Approximate values from a learned model for materials that may not exist (not first-principles results).

Calculations on ZrTi3In3 (space group P63/m) with ML-r2SCAN meta-GGA (remark: without LO-TO splitting) yield an ω_max(Γ) of 242 cm^-1.
Calculations on IrSnP (space group No. 14) with ML-r2SCAN meta-GGA yield a plasma frequency of 3.16 eV.
Calculations on Ag3SbS4 (space group P-43m) with ML-r2SCAN meta-GGA yield a formation enthalpy of -0.14 eV per atom.
Calculations on the (100) surface of KTh2Ge6N11 (space group No. 100) with ML-r2SCAN meta-GGA yield a VBM depth below vacuum of 4.50 eV.
Calculations on hexagonal Ru(10-10) on λ-LaBO3(011), lattice match 2 with ML-r2SCAN+rVV10 with HSE06 band edges (remark: this method failed a lab check) yield an n-type barrier height of 3.16 eV.
With ML-r2SCAN meta-GGA, we obtain for an amorphous SiO2–HfO2 dielectric stack incorporating a layer of Cs–Pm–O with cation fractions of 75% Cs and 25% Pm (remark: a learned potential made the glass; this method failed a lab check; the HfO2 is largely crystalline) a ΔV_T of -1.821 V.
With ML-r2SCAN meta-GGA, we obtain for Ti3WC (space group No. 65) a formation enthalpy of -0.36 eV per atom.
Calculations on In0.75Ga0.25As/Al0.8125Ga0.1875Sb on a (001) In0.25Al0.75As substrate with ML-HSE06+SOC (remark: this method failed a lab check) yield a ΔE_c (Al0.8125Ga0.1875Sb relative to In0.75Ga0.25As) of 0.79 eV.
With ML-RPBE, we obtain for the (0001) surface of Ba3YRuO6 (space group No. 156) a DFT (RPBE) adsorption energy for H* of -0.73 eV.
Calculations on clinosafflorite (CoAs2) with ML-r2SCAN meta-GGA yield a static dielectric constant of 36.5.
With ML-DD-RSH-CAM, we obtain for the Va_N defect in Zr3MnPN6 (space group No. 4) (remark: further charges may be stable) a trap level E_t − E_v (1+/0) of 1.34 eV.
Calculations on Mg8Tl15TiO32 (space group No. 166) with ML-PBE0 yield a formation enthalpy of -1.39 eV per atom.
Calculations on the In impurity in Cu at T = 900 K with ML-r2SCAN meta-GGA yield a GB segregation free energy of -0.54 eV.
Calculations on amorphous Si37Se35Sb28 with an ML model of a learned potential yield a density of 4.17 g/cm³.
With ML-r2SCAN+rVV10 with HSE06 band edges, we obtain for monolayer HfSe2 on PdTe2 (remark: this method failed a lab check) an n-type barrier height of 0.27 eV.
Calculations on a-Si0.78Y0.22OxNy (N/(N+O) = 0.1) with ML-r2SCAN+rVV10 (remark: a learned potential made the glass) yield a density of 3.06 g/cm³.
Calculations on P on Ti's site in ZrTiTeRu2S (space group Cmc21) with ML-HSE06 hybrid DFT (remark: further charges may be stable) yield a trap level E_t − E_v (1+/0) of 0.98 eV.
With ML-r2SCAN+rVV10, we obtain for Au(001) on a NiGe(111) substrate (remark: this method failed a lab check) a work of separation W_sep of 2.27 J/m^2.
Calculations on SbBrF2 (space group Pca21) with ML-r2SCAN meta-GGA yield a formation enthalpy of -1.88 eV per atom.
Calculations on the (111) surface of Mg4BN3 (space group No. 63) with ML-r2SCAN meta-GGA yield a work function of 2.77 eV.
With ML-HSE06 hybrid DFT, we obtain for the Br_S defect in Gd3CuSiS7 (space group No. 173) (remark: further charges may be stable) a trap level E_t − E_v (1+/0) of 2.57 eV.
With ML-HSE06 hybrid DFT, we obtain for Ag4Ru2H7P4O18 (space group No. 14) an estimated band gap of 2.04 eV.
Calculations on ErPt2 on 4H-SiC(000-1) with ML-r2SCAN meta-GGA yield an interface energy per unit area of 1.07 J/m^2.
Calculations on C14H14O4 (space group No. 4) with ML-r2SCAN+rVV10 yield a valence-band hole effective mass of 7.4 m_e.